- Ag<sub>2</sub>Sc<sub>3</sub>LiS<sub>6</sub> (No. 140): ML-r2SCAN+rVV10 shifted to the HSE06 gap lowest photon energy with direct absorption coefficient α<sub>dir</sub> ≥ 1 μm⁻¹ 2.5 eV
- FrBiCl14 (P63/m): ML-r2SCAN+rVV10 shifted to the HSE06 gap lowest photon energy with direct absorption coefficient α<sub>dir</sub> ≥ 1 μm⁻¹ 3.5 eV
- ThLiCsSe<sub>3</sub> (No. 63): ML-r2SCAN+rVV10 shifted to the HSE06 gap lowest photon energy with direct absorption coefficient α<sub>dir</sub> ≥ 1 μm⁻¹ 3.5 eV
- SrGeSe<sub>2</sub> (No. 6): ML-r2SCAN+rVV10 shifted to the HSE06 gap lowest photon energy with direct absorption coefficient α<sub>dir</sub> ≥ 1 μm⁻¹ 1.2 eV
- alpha-Nd<sub>2</sub>S<sub>3</sub>: ML-r2SCAN+rVV10 shifted to the HSE06 gap lowest photon energy with direct absorption coefficient α<sub>dir</sub> ≥ 1 μm⁻¹ 2.0 eV
- BeAl2Ge2As4 (P1): ML-r2SCAN+rVV10 shifted to the HSE06 gap lowest photon energy with direct absorption coefficient α<sub>dir</sub> ≥ 1 μm⁻¹ 1.7 eV
- AlScNiS<sub>4</sub> (No. 11): ML-r2SCAN+rVV10 shifted to the HSE06 gap lowest photon energy with direct absorption coefficient α<sub>dir</sub> ≥ 1 μm⁻¹ 2.2 eV
- Sc<sub>2</sub>YNa<sub>3</sub>Te<sub>6</sub> (No. 12): ML-r2SCAN shifted to the HSE06 gap with spin–orbit coupling lowest photon energy with direct absorption coefficient α<sub>dir</sub> ≥ 1 μm⁻¹ 2.2 eV
- MnSrSbF (No. 129): ML-r2SCAN+rVV10 shifted to the HSE06 gap lowest photon energy with direct absorption coefficient α<sub>dir</sub> ≥ 1 μm⁻¹ 1.7 eV
- In<sub>3</sub>GdO<sub>6</sub> (No. 146): ML-r2SCAN shifted to the HSE06 gap lowest photon energy with direct absorption coefficient α<sub>dir</sub> ≥ 1 μm⁻¹ 3.7 eV
- RuCoF<sub>6</sub> (No. 163): ML-r2SCAN shifted to the HSE06 gap lowest photon energy with direct absorption coefficient α<sub>dir</sub> ≥ 1 μm⁻¹ 2.6 eV
- FeGeTeO<sub>6</sub> (No. 163): ML-r2SCAN shifted to the HSE06 gap lowest photon energy with direct absorption coefficient α<sub>dir</sub> ≥ 1 μm⁻¹ 2.7 eV
- Fr2LiMnO4 (Cmc21): ML-r2SCAN+U shifted to the HSE06 gap lowest photon energy with direct absorption coefficient α<sub>dir</sub> ≥ 1 μm⁻¹ 3.6 eV
- MoBr<sub>2</sub>I<sub>2</sub> (No. 12): ML-r2SCAN+U+rVV10 shifted to the HSE06 gap lowest photon energy with direct absorption coefficient α<sub>dir</sub> ≥ 1 μm⁻¹ 1.1 eV
- InRb<sub>4</sub>S<sub>4</sub> (No. 137): ML-r2SCAN+rVV10 shifted to the HSE06 gap lowest photon energy with direct absorption coefficient α<sub>dir</sub> ≥ 1 μm⁻¹ 1.7 eV
- Na7Ga(CO3)2(HCO3)2Cl4 (P-1): ML-r2SCAN shifted to the HSE06 gap lowest photon energy with direct absorption coefficient α<sub>dir</sub> ≥ 1 μm⁻¹ 6.6 eV
- Ag<sub>2</sub>NaCsPo<sub>2</sub> (No. 164): ML-r2SCAN+rVV10 shifted to the HSE06 gap lowest photon energy with direct absorption coefficient α<sub>dir</sub> ≥ 1 μm⁻¹ 0.5 eV
- minrecordite (CaZnC<sub>2</sub>O<sub>6</sub>): ML-r2SCAN+U shifted to the HSE06 gap lowest photon energy with direct absorption coefficient α<sub>dir</sub> ≥ 1 μm⁻¹ 6.9 eV
- InCu<sub>2</sub>SbTe<sub>4</sub> (No. 121): ML-r2SCAN+rVV10 shifted to the HSE06 gap lowest photon energy with direct absorption coefficient α<sub>dir</sub> ≥ 1 μm⁻¹ 0.9 eV
- Rb<sub>2</sub>GeI (No. 166): ML-r2SCAN+rVV10 shifted to the HSE06 gap lowest photon energy with direct absorption coefficient α<sub>dir</sub> ≥ 1 μm⁻¹ 1.8 eV
- YAgK<sub>2</sub>Cl<sub>6</sub> (No. 14): ML-r2SCAN+rVV10 shifted to the HSE06 gap lowest photon energy with direct absorption coefficient α<sub>dir</sub> ≥ 1 μm⁻¹ 5.6 eV
- KSbO<sub>3</sub>F<sub>7</sub> (No. 2): ML-r2SCAN+rVV10 shifted to the HSE06 gap lowest photon energy with direct absorption coefficient α<sub>dir</sub> ≥ 1 μm⁻¹ 3.0 eV
- Sm<sub>2</sub>SiO<sub>5</sub> (No. 62): ML-r2SCAN shifted to the HSE06 gap lowest photon energy with direct absorption coefficient α<sub>dir</sub> ≥ 1 μm⁻¹ 6.5 eV
- La<sub>8</sub>O<sub>18</sub>B<sub>4</sub> (No. 12): ML-r2SCAN shifted to the HSE06 gap lowest photon energy with direct absorption coefficient α<sub>dir</sub> ≥ 1 μm⁻¹ 6.0 eV
- Ni3ZrO5 (Pca21): ML-r2SCAN shifted to the HSE06 gap lowest photon energy with direct absorption coefficient α<sub>dir</sub> ≥ 1 μm⁻¹ 4.0 eV
- Ba2SrNpO6 (C2/m): ML-r2SCAN shifted to the HSE06 gap lowest photon energy with direct absorption coefficient α<sub>dir</sub> ≥ 1 μm⁻¹ 5.3 eV
- Ba<sub>6</sub>YGaB<sub>6</sub>O<sub>18</sub> (No. 148): ML-r2SCAN shifted to the HSE06 gap lowest photon energy with direct absorption coefficient α<sub>dir</sub> ≥ 1 μm⁻¹ 6.7 eV
- Ag<sub>2</sub>CsI<sub>3</sub> (No. 115): ML-r2SCAN shifted to the HSE06 gap with spin–orbit coupling lowest photon energy with direct absorption coefficient α<sub>dir</sub> ≥ 1 μm⁻¹ 3.0 eV
- AgRbSeO<sub>4</sub> (No. 159): ML-r2SCAN shifted to the HSE06 gap lowest photon energy with direct absorption coefficient α<sub>dir</sub> ≥ 1 μm⁻¹ 4.6 eV
- Al<sub>2</sub>NaCsI<sub>8</sub> (No. 148): ML-r2SCAN+rVV10 shifted to the HSE06 gap lowest photon energy with direct absorption coefficient α<sub>dir</sub> ≥ 1 μm⁻¹ 4.8 eV
- RbBeP (Pnma): ML-r2SCAN+rVV10 shifted to the HSE06 gap lowest photon energy with direct absorption coefficient α<sub>dir</sub> ≥ 1 μm⁻¹ 3.0 eV
- HgBa<sub>2</sub>I<sub>6</sub> (No. 14): ML-r2SCAN+rVV10 shifted to the HSE06 gap lowest photon energy with direct absorption coefficient α<sub>dir</sub> ≥ 1 μm⁻¹ 2.8 eV